Surrogate-model predictions

## Fm-3m Pb(111) on Fm-3m HoTe(100)
ML-r²SCAN+rVV10 results
work per unit area to separate the interface into two free surfaces: 0.88 J m⁻²

## TaSe3(10-1)/Sr2NI(0001) junction
ML-r²SCAN+rVV10 results
remark: this method failed a lab check: work of separation
work per unit area to separate the interface into two free surfaces: 0.16 J m⁻²

## Fd-3m LiGa(110) on R-3m HgIn(10-14)
ML-r²SCAN+rVV10 results
work per unit area to separate the interface into two free surfaces: 1.31 J m⁻²

## Ta2Si(211)/SrCO3(001) junction
ML-r²SCAN+rVV10 results
remark: this method failed a lab check: work of separation
work per unit area to separate the interface into two free surfaces: 0.73 J m⁻²

## BaNbO3(100)/TiC(100) junction
ML-r²SCAN+rVV10 results
work per unit area to separate the interface into two free surfaces: 1.95 J m⁻²

## NaI(100)/BiF3(010) junction
ML-r²SCAN+rVV10 results
work per unit area to separate the interface into two free surfaces: 0.35 J m⁻²

## cubic BN(110)/LaNbO4(010) junction
ML-r²SCAN+rVV10 results
work per unit area to separate the interface into two free surfaces: 1.58 J m⁻²

## SnO(001)/Mg2Si(110) junction
ML-r²SCAN+rVV10 results
work per unit area to separate the interface into two free surfaces: 0.38 J m⁻²

## LiCoO2(10-14)/CaMg2As2(0001) junction
ML-r²SCAN+rVV10 results
work per unit area to separate the interface into two free surfaces: 1.01 J m⁻²

## V(110)/Cs(110) junction
ML-r²SCAN+rVV10 results
work per unit area to separate the interface into two free surfaces: 0.84 J m⁻²

## Pt(111)/Ba3P2O8(0001) junction
ML-r²SCAN+rVV10 results
remark: this method failed a lab check: work of separation
work per unit area to separate the interface into two free surfaces: 0.58 J m⁻²

## Nb(100)/Te(10-10) junction
ML-r²SCAN+rVV10 results
remark: this method failed a lab check: work of separation
work per unit area to separate the interface into two free surfaces: 3.62 J m⁻²

## P6/mmm ThIr5(10-10) on P63/mmc NiSb(0001)
ML-r²SCAN+rVV10 results
work per unit area to separate the interface into two free surfaces: 3.7 J m⁻²

## NbGe2(10-10)/PdGa(110) junction
ML-r²SCAN+rVV10 results
work per unit area to separate the interface into two free surfaces: 3.19 J m⁻²

## Rh(100)/SrPd5(10-10) junction
ML-r²SCAN+rVV10 results
work per unit area to separate the interface into two free surfaces: 3.64 J m⁻²

## Fm-3m La(111) on I4/mmm WSi2(101)
ML-r²SCAN+rVV10 results
work per unit area to separate the interface into two free surfaces: 3.22 J m⁻²